Approximate values: calculated results with some random noise added.

The migration barrier (within the (0 0 1) plane) for migration of the Ti<sub>Be</sub>–Va<sub>Be</sub> pair in wurtzite BeO (q = 0), according to approximate r²SCAN, is about 2.30 eV.
Within the approximate r²SCAN approximation, the migration barrier (within the (0 0 1) plane) for Ni migration by the interstitial mechanism in AlN (P63mc, wurtzite, charge 0) takes the value about 0.77 eV.
Estimated migration barrier (in all three dimensions) for Si migration by the interstitial mechanism in BAs (F-43m, zinc-blende, charge +2) (remark: In r2SCAN a form with the displaced host atom further from the guest, or the host further rearranged, lies up to 0.8 eV below the lowest compact form) (approximate HSE): 1.16 eV.
For In diffusing interstitially in diamond-cubic Si (q = +1), the migration barrier (in all three dimensions) at the approximate HSE level of theory is 1.08 eV.
In the case of migration of the Cl<sub>S</sub>–Va<sub>S</sub> pair in zinc-blende ZnS (q = +3) (remark: The guest and the vacancy have formal charges of one sign, so they may repel, and be kept together only by the definition), the migration barrier (in all three dimensions) from approximate r²SCAN is about 1.41 eV.
System: Cu migration by the vacancy mechanism in MgO (Fm-3m, rock-salt, on Mg's site, paired with a vacancy of Mg, charge -2, unpaired electrons: 1) (remark: The lowest form has the vacancy as far from the guest as the definition allows, so they may repel, and be kept together only by the definition); functional: approximate HSE; migration barrier (in all three dimensions): 2.3 eV.
Question: For As diffusing interstitially in β-Si<sub>3</sub>N<sub>4</sub> (q = -1), what is the migration barrier (along [0 0 1]) in approximate HSE? Answer: about 0.28 eV.
Applied to migration of the Ga<sub>In</sub>–Va<sub>In</sub> pair in bixbyite In<sub>2</sub>O<sub>3</sub> (q = -3), approximate r²SCAN gives the migration barrier (in all three dimensions) as 1.9 eV.
At the approximate r²SCAN level, the migration barrier (within the (0 0 1) plane) for Ru diffusing interstitially in ordered zinc-blende In<sub>0.5</sub>Ga<sub>0.5</sub>As (q = +1, unpaired electrons: 1) (remark: The search reached its limit of time before it had tried every likely hop, so a lower path is likelier than usual) is 0.3 eV.
When Hf diffusing interstitially in tetragonal SrTiO<sub>3</sub> (q = +3, unpaired electrons: 1) is treated with approximate HSE, the migration barrier (in all three dimensions) is 3.3 eV.
